Learned estimates of DFT results for materials that may not exist (not calculations)

| Formula | Symmetry | Method | ΔHf [eV atom⁻¹] |
|---|---|---|---|
| CuCdIn4 | P4/mcc, tetragonal | ML-r2SCAN+rVV10 | 0.02 |